Throughout this document, values are a machine-learned model's estimates of what the named functional would produce, not calculations or measurements. Some random noise has been added.

With exchange and correlation described by ML-estimated r2SCAN, the best-site segregation energy for the Ta_i defect at the Si(110) face beneath a layer of Mo (bcc) (remark: an idealized interface) is about -3.1 eV.
Next is Ga on a host lattice site sitting between the Hf film and the SiGe(001) surface (remark: an idealized interface), where ML-estimated r2SCAN puts the segregation energy (final minus initial energy as the dopant leaves the semiconductor interior for the best interface site) at -0.8 eV.
Note that the ML-estimated r2SCAN segregation energy per atom (most stable interface position minus a position inside the semiconductor) for substitutional Sb on the Si site sitting between the amorphous Hf0.6Mg0.4O1.6 film and the Si(001) surface (remark: an idealized interface; a learned potential made the glass) is -0.6 eV.
For the segregation energy for Zr at an interstitial site where Nb3Ge meets Ge(110) (remark: an idealized interface), the ML-estimated r2SCAN value is about -2.9 eV.
Property: dopant segregation energy; system: an interface between Ti (hcp) and Si(110) containing S at an interstitial site (remark: an idealized interface); ML-estimated r2SCAN value: about -3.5 eV.
The ML-estimated r2SCAN data give the segregation energy (dopant energy at the best interface site minus that inside the semiconductor) for an interface between PtGe2 and Si(110) containing an extra N atom between lattice sites (remark: an idealized interface) as about -2.64 eV.
System: interstitial Pd at an interface site in the PdCoO2 (delafossite)/Si(111) stack (remark: an idealized interface); functional: ML-estimated r2SCAN; interface segregation energy (referenced to the dopant inside the semiconductor, negative if the best interface site attracts it): -1.14 eV.
The ML-estimated r2SCAN functional places the interfacial segregation energy for P substituting for Si at the boundary between Si(111) and a film of HfIr3 (remark: an idealized interface) at -0.9 eV.
